Approximate values: calculated results with some random noise added.

Applied to the LaInO₃–BaZrO₃ heterointerface, coherently strained to (001)-oriented BaZrO₃ (remark: this method failed a lab check: barrier for electrons), approximate dielectric-dependent hybrid+SOC gives the conduction band offset E_c(BaZrO₃) − E_c(LaInO₃) as about 0.20 eV.
The approximate r²SCAN+rVV10 with HSE06 band edges number for the valence band offset E_v(HfNI) − E_v(MoSi₂N₄) of MoSi2N4 on HfNI (remark: this method failed a lab check: barrier for holes) is about 1.00 eV.
For Zr in hcp Co at 400 K, the approximate r²SCAN ΔE_seg (deepest site) is about -0.9 eV.
For reference, the approximate r²SCAN ΔE_seg (deepest site) for Sb-doped Al at 400 K is about -0.98 eV.
The conduction band offset E_c(β-In₀.₂₅Ga₁.₇₅O₃) − E_c(β-In₀.₅Ga₁.₅O₃) that approximate dielectric-dependent hybrid+SOC assigns to the β-Ga₁.₅In₀.₅O₃–β-Ga₁.₇₅In₀.₂₅O₃ heterointerface, coherently strained to (010)-oriented β-Al₀.₂₅In₀.₅Ga₁.₂₅O₃ is about 0.1 eV.
Going by approximate r²SCAN, the segregation energy from bulk In₀.₂₅Ga₀.₇₅N for Sb in place of N at the interface of In0.25Ga0.75N on GaN(0001) (2.85×10¹⁴ per cm²) should be about -0.2 eV.
If you need the conduction band offset E_c(Si₀.₅Ge₀.₅) − E_c(Ge) for Ge/Si0.5Ge0.5 on Si(110), approximate HSE06+SOC gives about 0.16 eV.
When Co migration by the interstitial mechanism in Cu2O (Pn-3m, cuprite, charge +1, unpaired electrons: 2) (remark: The search reached its limit of time before it had tried every likely hop, so a lower path is likelier than usual) is treated with approximate HSE06, the E_m (3D) is 0.49 eV.
Approximate r²SCAN predicts the relative energy of the most stable configuration found at 5.08 Å separation (q = +3, closest pair set to zero) for Ga on In's site next to Mo on In's site in bixbyite In2O3 (Ia-3) to be 0.3 eV.
Approximate HSE06+SOC puts the valence band offset E_v(MgSe₀.₉₃₇₅Te₀.₀₆₂₅) − E_v(ZnSe₀.₃₇₅Te₀.₆₂₅) for MgSe0.9375Te0.0625/ZnSe0.375Te0.625 on InP(001) at -1.3 eV.
